1. tetragonal CuPt [P4/mmm], interstitial Cu (Cu_i) diffusion, path: the easiest: ML-r²SCAN on a learned potential's paths Em 0.24 eV
2. PSb3Te6 [R-3m], Te migration by the interstitial mechanism, path: the easiest: ML-HSE06 on a learned potential's paths Em 0.26 eV
3. orthorhombic Ge3SrY [Cmcm], Sr diffusion via vacancies, path: the easiest: ML-r²SCAN on a learned potential's paths Em 1.21 eV
4. monoclinic C2F5LaN4Sr3 [Cm], interstitial Sr (Sr_i) diffusion, ion charge: 2, path: the easiest: ML-HSE06 on a learned potential's paths Em 0.95 eV